formula	space group	case	method	remark	result
MoNb on amorphous SiO2	-	-	ML-DFT-r2SCAN	a learned potential made the glass	unrelaxed work of separation 2.02 J/m2
Sc3Ge2	R-3m	-	ML-DFT-r2SCAN	-	Drude plasma frequency 2.36 eV
monoclinic Ca₅SeS₄	C2/m	at a temperature of 300 K	ML-r²SCAN+rVV10	-	κ_lat without phonon-isotope scattering 10.7 W/mK
monoclinic CoV₂O₆	C2/c	neutral missing O atom, O-rich conditions	ML-r²SCAN+U	-	formation enthalpy 3.78 eV
trigonal Ba₁₀Dy₃Ti₁₈Ag₇	P3	-	ML-DFT-r2SCAN	-	K0 30.1 GPa
monoclinic IrSi₃P₃	P2₁	-	ML-DFT-r2SCAN	-	hole effective mass mh* 0.62 m0
triclinic C₇H₉FN₂O₂	P1̄	(011) facet, from the bulk band edges	ML-DFT-HSE06	-	ionisation energy 6.46 eV
triclinic Sr₂Cu₄SiSnTe₄S₄	P1̄	-	ML-DFT-r2SCAN	-	K0 42.4 GPa
non-crystalline SiAsTeSe (atomic ratio Si:As:Te:Se = 20:6:16:58)	-	-	ML-r²SCAN+D3	a learned potential made the glass	predicted band gap excluding tail states 1.71 eV
triclinic Al₁₁O₁₅N	P1	C dopant on a N site	ML-r²SCAN with HSE06 band edges	further charges may be stable	(0/-1) defect level above the top of the valence band 3.25 eV
monoclinic GeS₂(001)/tetragonal Bi₂O₂Se(112)	-	-	ML-r²SCAN+rVV10 with HSE06 band edges	-	VBM of the film relative to the substrate -1.88 eV
hexagonal La₄MnOSe₆	P6₃mc	-	ML-r²SCAN and HSE06	-	static εr 23.2
Im-3m Mo(111) on R3c Ag3AsSe3(11-20)	-	-	ML-r²SCAN+rVV10 with HSE06 band edges	this method failed a lab check	barrier height ΦBn 1.00 eV
film of crystalline NbTaN₂ on amorphous ZrO₂	-	-	ML-DFT-r2SCAN	a learned potential made the glass	unrelaxed work of separation 2.14 J/m2
trigonal ScMg₃Ir₈	P3m1	-	ML-DFT-r2SCAN	-	Drude plasma frequency 3.22 eV
Cr3Ga on Ga2AsSb(001)	-	-	ML-r²SCAN with HSE06 band edges	this method failed a lab check	barrier height ΦBn 0.18 eV
V/β-Ga₂O₃(2̄01) Schottky contact	-	-	ML-r²SCAN with HSE06 band edges	this method failed a lab check	barrier height ΦBn -0.27 eV
junction between β-AlGaO₃ and β-Al₀.₇₅Ga₁.₂₅O₃, pseudomorphic on β-Al₀.₅In₀.₂₅Ga₁.₂₅O₃(2̄01)	-	-	an ML model of a dielectric-dependent hybrid + SOC	this method failed a lab check	CBM of the second layer relative to the first layer -0.25 eV
ML SnO/Nb(110)	-	-	ML-r²SCAN+rVV10 with HSE06 band edges	this method failed a lab check	barrier height ΦBn 1.61 eV
non-crystalline Sn–In–Ga–O (24.6 at.% Sn, 6.7 at.% In, 3.9 at.% Ga and 64.9 at.% O)	-	-	ML-r²SCAN+rVV10	a learned potential made the glass	ρ 6.55 g/cm3
tetragonal BaCu₂GeTe₄	P4̄2₁m	-	ML-r²SCAN+rVV10	-	Drude plasma frequency 0.67 eV
Ca2Rh9Ga	Cmmm	-	ML-DFT-r2SCAN	-	predicted VBM–CBM gap 0.00 eV
ML BiOCl/NiAl(110)	-	-	ML-r²SCAN+rVV10	-	unrelaxed work of separation W_sep 0.25 J/m2
rhombohedral BaY₃Te₄	R3̄m	-	ML-DFT-HSE06	-	predicted VBM–CBM gap 0.00 eV